# Estimates from a network trained on simulations for materials that may not exist (not first-principles results)

ML-DFT (r2SCAN) run on MoP on InP(001) finished: energy per unit interface area = 1.25 J m-2
ML-DFT (r2SCAN) run on interface between Nb4N5 and GaP (100) finished: energy per unit interface area = 1.60 J m-2
ML-DFT (r2SCAN) run on Nb on GaSb(110) finished: energy per unit interface area = 0.48 J m-2
ML-DFT (r2SCAN) run on PdBi2 on Ge(111) finished: energy per unit interface area = 0.51 J m-2
ML-DFT (r2SCAN) run on interface between Ni3Ge and AlGaAs2 (110) finished: energy per unit interface area = 1.07 J m-2
ML-DFT (r2SCAN) run on interface between Y5Si3 and diamond (111) finished: energy per unit interface area = 2.92 J m-2
ML-DFT (r2SCAN) run on interface between TaV2 and AlGaAs2 (110) finished: energy per unit interface area = 0.50 J m-2
ML-DFT (r2SCAN) run on interface between Y2C and Ga2AsP (001) finished: energy per unit interface area = -1.84 J m-2
ML-DFT (r2SCAN) run on interface between Ni2Si and diamond (100) finished: energy per unit interface area = 4.04 J m-2
ML-DFT (r2SCAN) run on interface between Hf5Si3 and InAlAs2 (001) finished: energy per unit interface area = 0.33 J m-2
ML-DFT (r2SCAN) run on VSb2 on InP(001) finished: energy per unit interface area = 0.72 J m-2
ML-DFT (r2SCAN) run on interface between ZrMo2 and AlGaN2 (10-10) finished: energy per unit interface area = 0.49 J m-2
ML-DFT (r2SCAN) run on interface between SrVO3 and AlN (0001) finished: energy per unit interface area = -1.84 J m-2
ML-DFT (r2SCAN) run on interface between ZrOs2 and 6H-SiC (000-1) finished: energy per unit interface area = 1.10 J m-2
ML-DFT (r2SCAN) run on interface between VRh and InGaP2 (110) finished: energy per unit interface area = 0.06 J m-2
ML-DFT (r2SCAN) run on interface between TaSi2 and AlGaSb2 (110) finished: energy per unit interface area = 1.54 J m-2
ML-DFT (r2SCAN) run on interface between RuO2 and AlN (10-10) finished: energy per unit interface area = -1.38 J m-2
ML-DFT (r2SCAN) run on NiSi2 on β-Ga2O3(001) finished: energy per unit interface area = 0.82 J m-2
ML-DFT (r2SCAN) run on LaS on O-terminated diamond(001) finished: energy per unit interface area = -4.23 J m-2
ML-DFT (r2SCAN) run on interface between Hf5Sn3 and InGaAs2 (110) finished: energy per unit interface area = -0.03 J m-2
ML-DFT (r2SCAN) run on interface between ScPd2Ga and InGaAs2 (001) finished: energy per unit interface area = 0.45 J m-2
ML-DFT (r2SCAN) run on interface between NiZn and AlN (000-1) finished: energy per unit interface area = 1.97 J m-2
ML-DFT (r2SCAN) run on ErSi on CdS(000-1) finished: energy per unit interface area = -1.64 J m-2
ML-DFT (r2SCAN) run on interface between Er5Ga3 and SiGe (110) finished: energy per unit interface area = -0.65 J m-2
ML-DFT (r2SCAN) run on interface between WIr and InP (100) finished: energy per unit interface area = 0.86 J m-2
ML-DFT (r2SCAN) run on interface between Hf3Rh5 and CdTe (001) finished: energy per unit interface area = 0.90 J m-2
ML-DFT (r2SCAN) run on interface between La5Si3 and GaSb (110) finished: energy per unit interface area = -1.08 J m-2
ML-DFT (r2SCAN) run on interface between CrB2 and H-terminated diamond (111) finished: energy per unit interface area = 1.78 J m-2
ML-DFT (r2SCAN) run on interface between Co2B and AlGaAs2 (110) finished: energy per unit interface area = 1.66 J m-2
ML-DFT (r2SCAN) run on interface between Hf2Ga and InGaP2 (001) finished: energy per unit interface area = -0.27 J m-2
ML-DFT (r2SCAN) run on interface between ScRu and ZnO (10-10) finished: energy per unit interface area = -2.45 J m-2
ML-DFT (r2SCAN) run on interface between CaAl2 and AlGaAs2 (001) finished: energy per unit interface area = -0.16 J m-2